formula	space group	case	theory	remark	result
LiAlMo4O8	#216	-	ML-HSE	-	predicted band gap 2.56 eV
monoclinic zinc metasilicate (110) on cubic indium phosphide (110)	-	-	ML-r²SCAN+rVV10 with HSE06 band edges	-	valence offset (film less substrate) -2.65 eV
amorphous Fe72Ga13B15	-	-	ML-r²SCAN	a learned potential made the glass; the modulus is about 15% above a fully relaxed glass's	Young's modulus 147 GPa
GaAs1−xSbx (x = 0.5)/In0.3125Ga0.6875As0.25Sb0.75 heterojunction, pseudomorphic on InAs(001)	-	-	ML-HSE06+SOC	this method failed a lab check	hole barrier from the first layer into the second -0.05 eV
Al2SnO4F2	Pnma	(210) surface, from the bulk band edges	ML-HSE	-	ionization energy 9.56 eV
cubic bismuth stannate (110) grown on cubic aluminum arsenide (110)	-	-	ML-r²SCAN+rVV10	this method failed a lab check	work of separation 1.06 J/m²
V3PdRu2	#157	-	ML-r²SCAN	-	bulk modulus 231 GPa
AlSTe	#62	-	ML-r²SCAN	-	electronic permittivity 7.68